Estimates, from a fitted model

Columns: ML-estimated average volume per atom [Å³ per atom]; ML-estimated formation energy [eV/atom]
Rb2U2Mn12O23F6: 12.73 -2.44
K2UBr6 (potassium uranium bromide): 35.1 -1.85
K4SrHfU3O14: 15.91 -3.15
ThIr2Ge2 (thorium iridium germanide): 18.03 -0.84
RbNp0.4V0.6P2O8: 14.59 -2.61
Ba2BiPaTe6 (barium bismuth protactinium telluride): 36.4 -1.18
UH4C8NClO: 12.91 -0.32
K1.95Na0.05U3Te2O14: 16.83 -2.56
intermetallic Pu0.92Lu0.08V2: 17.55 -0.03